These calculated values have been blurred a little, so none is exact.

The value we adopt for the approximate PBE0 transition level ε(+2/0) measured from the VBM of Zr on Al's site next to interstitial H in wurtzite AlN (P63mc) is about 2.7 eV.
If you need the transition level ε(−2/−3) measured down from the CBM for Ge incorporated on the La sublattice paired with a H interstitial defect in A-type La2O3 (remark: the host may rearrange around Ge_La–H_i(-2); some electrons of Ge_La–H_i(-3) may be the host's own; the host may rearrange around Ge_La–H_i(-3)), approximate HSE06 gives 0.44 eV.
Going by approximate HSE06, the Eb for V_O•• + H_i• -> (V_O-H_i)••• (positive if bound) for a vacancy of O next to interstitial H in hexagonal La2O3 (P-3m1) should be -0.6 eV.
Question: For a vacancy of N next to a vacancy of Si in Si2N2O (Cmc21) (remark: v_N–v_Si can rearrange into a lower defect; v_N can rearrange into a lower defect; v_Si can rearrange into a lower defect), what is the Eb for V_N• + V_Si′ -> (V_N-V_Si)× (positive if bound) in approximate HSE06? Answer: about 4.87 eV.
Result for Fe in place of Al, Ga or In at the interface of In0.5Al0.5P on In0.5Ga0.5P(001) (1.55×10¹⁴ per cm²), approximate r2SCAN level, energy to transfer the dopant from the In0.5Al0.5P interior to the interface: about -0.14 eV.
The approximate HSE06 with spin–orbit coupling functional places the conduction band offset (In0.375Ga0.625As0.5Sb0.5 relative to In0.5625Al0.4375As0.75Sb0.25) for the In0.5625Al0.4375As0.75Sb0.25/In0.375Ga0.625As0.5Sb0.5 heterojunction, pseudomorphic on InAs(110) at -0.1 eV.
This section concerns migration of the N interstitial in trigonal La2O3 (P-3m1, #164, hexagonal, 3+ charge state), whose migration energy for two-dimensional diffusion in the (0 0 1) plane in approximate HSE06 is 0.66 eV.
